crystal, theory, remark, static dielectric constant
"glassy Al2O3-HfO2-ZrO2-TeO2 (27.4 mol% Al2O3, 24.2 mol% ZrO2 and 14 mol% TeO2, balance HfO2)", ML-DFT (r2SCAN), a learned potential made the glass, 15.1
amorphous Si20Te48Se32, ML-DFT (r2SCAN), a learned potential made the glass, 12.7
glassy As17Se38Ta18Y27, ML-DFT (r2SCAN), a learned potential made the glass, 19.1
glassy Zr0.84Ta0.16O2.08, ML-DFT (r2SCAN), a learned potential made the glass, 23.6
glassy Bi0.51Al0.49O1.5, ML-DFT (r2SCAN), a learned potential made the glass, 17.1
amorphous Hf43Al37Te20 oxide, ML-DFT (r2SCAN), a learned potential made the glass, 14.6
"glassy La2O3-HfO2-PbO-TeO2 (30.7 mol% La2O3, 10.5 mol% PbO and 5.2 mol% TeO2, balance HfO2)", ML-DFT (r2SCAN), a learned potential made the glass, 22.4
glassy In47S28Te25, ML-DFT (r2SCAN), a learned potential made the glass, 20.6
glassy Si0.71Y0.22Hf0.07OxNy (N/(N+O) = 0.14), ML-DFT (r2SCAN), a learned potential made the glass, 8.3
"glassy HfO2-Ta2O5-Al2O3 (19.2 mol% Ta2O5 and 13.2 mol% Al2O3, balance HfO2)", ML-DFT (r2SCAN), a learned potential made the glass, 16.9
amorphous Ge37Se63, ML-DFT (r2SCAN), a learned potential made the glass, 10.4
glassy Si0.8P0.07Ca0.07La0.06O1.935, ML-DFT (r2SCAN), a learned potential made the glass, 5.28